Calculated results with some random noise added

{"formula": "bixbyite Sc2O3", "case": "Al substituting for Sc paired with N in place of one O atom", "xc": "approximate HSE06", "remark": "Al_Sc–N_O(+5) can rearrange into a lower defect; the host may rearrange around Al_Sc–N_O(+5)", "transition level above valence band (+5/+4) [eV]": 0.24}